Approximate values from a learned model for real and hypothetical materials

- CuGaCOCl4 (P-1): ML-r2SCAN meta-GGA average lattice thermal conductivity κ_L at 300 K without isotope scattering (Boltzmann transport equation, r2SCAN) 0.53 W m-1 K-1
- orthorhombic BaTa₂O₆ (Cmcm, No. 63), temp. 300 K: ML-r2SCAN meta-GGA lattice thermal conductivity κ_pure of isotopically pure material 3.3 W m-1 K-1
- Ba4Sn2Mg11F34 (P-1), temperature: 300: ML-r2SCAN meta-GGA average lattice thermal conductivity κ_L at 300 K without isotope scattering (Boltzmann transport equation, r2SCAN) 1.30 W m-1 K-1
- trigonal ordered Sr₀.₅Ca₀.₅I₂ (P312, No. 149), temp. 300 K: ML-r2SCAN+rVV10 lattice thermal conductivity κ_pure of isotopically pure material 0.70 W m-1 K-1